{"formula": "LaNiAsO", "sg": "P4/nmm, no. 129", "xc": "ML-DFT-r2SCAN", "visible light transmittance of a 10 nm film [%]": 50.0}
{"formula": "ZrMoPt4", "sg": "F-43m, no. 216", "xc": "ML-DFT-r2SCAN", "visible light transmittance of a 10 nm film [%]": 13.4}
{"formula": "Zr2ZnIr", "sg": "P-43m", "xc": "ML-DFT-r2SCAN", "visible light transmittance of a 10 nm film [%]": 26.5}
{"formula": "Zn8CoPt3Rh", "sg": "Immm, no. 71", "xc": "ML-DFT-r2SCAN", "visible light transmittance of a 10 nm film [%]": 24.7}
{"formula": "VNi12Sc3", "sg": "P4/mmm", "xc": "ML-DFT-r2SCAN", "visible light transmittance of a 10 nm film [%]": 13.5}
{"formula": "Sr2LaIn2Bi4", "sg": "C2/m, no. 12", "xc": "ML-r²SCAN+rVV10", "visible light transmittance of a 10 nm film [%]": 26.8}
{"formula": "La3Pd3Zn", "sg": "Cmcm, no. 63", "xc": "ML-DFT-r2SCAN", "visible light transmittance of a 10 nm film [%]": 35.7}
{"formula": "SrRhSi3", "sg": "I4mm, no. 107", "xc": "ML-DFT-r2SCAN", "visible light transmittance of a 10 nm film [%]": 36.4}
{"formula": "Ba2Mg5P3N2", "sg": "I4/mmm", "xc": "ML-DFT-r2SCAN", "visible light transmittance of a 10 nm film [%]": 81.9}
{"formula": "Zr2Sn2Po5", "sg": "P-3m1, no. 164", "xc": "ML-r²SCAN+rVV10", "visible light transmittance of a 10 nm film [%]": 27.1}
{"formula": "Sr2Pt6BiMg", "sg": "C2/m, no. 12", "xc": "ML-DFT-r2SCAN", "visible light transmittance of a 10 nm film [%]": 23.8}
{"formula": "SiPdSb", "sg": "F-43m, no. 216", "xc": "ML-DFT-r2SCAN", "visible light transmittance of a 10 nm film [%]": 22.5}
{"formula": "La2CuAl7", "sg": "P4mm, no. 99", "xc": "ML-DFT-r2SCAN", "visible light transmittance of a 10 nm film [%]": 16.9}
{"formula": "Zr2ZnIn", "sg": "P4/mmm, no. 123", "xc": "ML-DFT-r2SCAN", "visible light transmittance of a 10 nm film [%]": 29.0}
{"formula": "Sr4Ag3Ga", "sg": "Pmm2, no. 25", "xc": "ML-DFT-r2SCAN", "visible light transmittance of a 10 nm film [%]": 47.2}
{"formula": "Mg5Ti", "sg": "Pmma, no. 51", "xc": "ML-DFT-r2SCAN", "visible light transmittance of a 10 nm film [%]": 17.4}
{"formula": "NbPt3In2", "sg": "P4/mmm, no. 123", "xc": "ML-DFT-r2SCAN", "visible light transmittance of a 10 nm film [%]": 25.7}
{"formula": "Y3Tl3PdGe2", "sg": "P-62m, no. 189", "xc": "ML-DFT-r2SCAN", "visible light transmittance of a 10 nm film [%]": 20.3}
{"formula": "Nb5Ni4Ga", "sg": "P4/mmm, no. 123", "xc": "ML-DFT-r2SCAN", "visible light transmittance of a 10 nm film [%]": 20.2}
{"formula": "Sc2Mg2PdPt2Zn", "sg": "P-4m2", "xc": "ML-DFT-r2SCAN", "visible light transmittance of a 10 nm film [%]": 51.1}
{"formula": "Ti4V4BiC6", "sg": "R3, no. 146", "xc": "ML-DFT-r2SCAN", "visible light transmittance of a 10 nm film [%]": 24.9}
{"formula": "ScIrAl", "sg": "Pnma, no. 62", "xc": "ML-DFT-r2SCAN", "visible light transmittance of a 10 nm film [%]": 23.8}
{"formula": "Hf3Sc5NiGeRu", "sg": "I4mm, no. 107", "xc": "ML-DFT-r2SCAN", "visible light transmittance of a 10 nm film [%]": 27.3}
{"formula": "Pt4Pd2In", "sg": "R-3m, no. 166", "xc": "ML-DFT-r2SCAN", "visible light transmittance of a 10 nm film [%]": 23.8}